These notes report only estimates from a machine-learned model of what the named methods would give, not calculations or measurements. Some random noise has been added.

In the surrogate HSE06 description of substitutional As on the C site and an interstitial Ta atom on neighbouring sites in SiC (F-43m), the pairing energy (isolated neutral defects minus neutral pair, positive if bound) is about -0.21 eV.
Going by surrogate HSE06, the defect binding energy (pair and separate parts all uncharged, positive means bound) for the first-neighbour pair formed by an interstitial Pd atom and the Ti_i defect in zircon, ZrSiO4 should be 1.4 eV.
The surrogate HSE06 value of the neutral-pair binding energy for Li on the Mo sublattice in the first coordination shell of substitutional F on the S site in bulk 2H-MoS2 is 2.2 eV.
Checked the surrogate HSE06 binding energy (energy released when two neutral defects form a neutral pair) for one Cu atom in place of a host Ga atom with the Te_Sb substitutional defect as its nearest neighbour in zinc-blende GaSb and got 1.18 eV.
